Wherever a method is named below, the value is a machine-learned estimate of what it would give, not a calculation or measurement. Some random noise has been added.

For Au(111) on MoB(112) (α-MoB structure) with 4.3e14 atoms/cm² of F where the two meet (remark: this method has passed no lab check, and failed one on pairs that react), the ML-predicted r2SCAN+rVV10 relaxed separation energy per unit area is 1.21 J/m2.
Property: relaxed separation energy per unit area; system: the interface between CuAu(101) and cuprite-type Cu2O(111) containing H at a dose of 4.3e14 cm^-2 (remark: this method failed a lab check: a work of adhesion's change between two substrates); ML-predicted r2SCAN+rVV10 value: 1.4 J/m².
Here the neutral-pair binding energy (positive when the pair is more stable than its separate neutral parts) for a single Pt atom replacing Al and the S-on-N substitution in adjacent positions in the wurtzite AlN lattice is given by ML-predicted HSE06 as 1.88 eV.
Next is the Sn-on-In substitution immediately neighbouring the Te_O substitutional defect in In2O3 (remark: all defects neutral), where ML-predicted HSE06 puts the binding energy at about -0.6 eV.
The ML-predicted HSE06 value of the cumulative binding energy for a single Al2Sn2V defect in silicon (remark: all defects neutral) is 4.1 eV.
